SrMgTi4 in F-43m, #216 by ML-r2SCAN → reflectance at a wavelength of 650 nm 58.4 %
Ag4SF3 in I4/mmm, #139 by ML-r2SCAN → reflectance at a wavelength of 650 nm 14.1 %
Ni3Te4 in C2/m by ML-r2SCAN+rVV10 → reflectance at a wavelength of 650 nm 66.7 %
Pd5Zn6 in Immm, #71 by ML-r2SCAN → reflectance at a wavelength of 650 nm 68.1 %